| formula | symmetry | functional | remark | estimated band-gap energy [eV] |
|---|---|---|---|---|
| Nb8Al15PdC48 | C2 | ML-HSE | - | 0.00 |
| Cs4NiPb3Cl12 | Ima2 | ML-HSE | - | 2.53 |
| TaYBi2O7 | Imma | ML-HSE | - | 3.22 |
| RhInO3 perovskite | - | ML-DD-r2SCANH with spin-orbit coupling | - | 1.96 |
| CsNb3O12Te2 | Pbcm | ML-HSE | - | 3.90 |
| Ta4CSe3 | Cmmm | ML-HSE | - | 0.00 |
| Cs4Rb2Na3Br9 | Pbam | ML-HSE | - | 5.22 |
| AlGaZnS4 | I-4 | ML-HSE | - | 3.92 |
| barium zinc fluoride | P4_2/mnm | an ML model of an optimally tuned hybrid with spin-orbit coupling | - | 9.90 |
| Cs2SrN12 | Cmcm | ML-HSE | - | 5.23 |
| PtNiDyO4 | P2_1/c | ML-HSE | 4f levels left out | 0.71 |
| SrBaSF2 | Amm2 | ML-HSE | - | 4.12 |